# A fitted model's guesses for possibly hypothetical materials (not first-principles results)

Calculations on the (01-1) surface of Mg9O2(AsO4)4(OH)2 (P-1) (from the bulk band edges) with ML-DFT-r2SCAN yield an electron affinity of 2.81 eV.
Calculations on ScPdGa2 (I4mm) with ML-DFT-r2SCAN yield a states at the Fermi level of 0.350 per eV per atom.
Calculations on Sm3BiC (Pm-3m, No. 221) with ML-DFT-r2SCAN yield an absorption of a small sphere in water (700 to 1350 nm) of 9.1 μm²/μm³.
With ML-DFT-r2SCAN, we obtain for DyScSb (I4/mmm) a lowest plasmon of 15.0 eV.
Calculations on a Ge-on-As substitution (GeAs) in ZnSnAs14 (Pnma, No. 62) (at the defect's most favorable μ limit) with ML-r²SCAN with HSE06 band edges (remark: further charges may be stable) yield a formation energy with Fermi level at valence band top (charge -1) of 1.16 eV.
With ML-r²SCAN+U, we obtain for Y3Fe3NbSi2O14 (P321, No. 150) a distance to the next conduction band of its spin of 0.03 eV.
With ML-r²SCAN+rVV10, we obtain for PuPoSe4 (P2/m, No. 10) a density of 7.23 g/cm³.
With ML-DFT-r2SCAN, we obtain for Hf2CrPt (P4/mmm, No. 123) a resistivity times mean free path of 11.9 ×10⁻¹⁶ Ω m².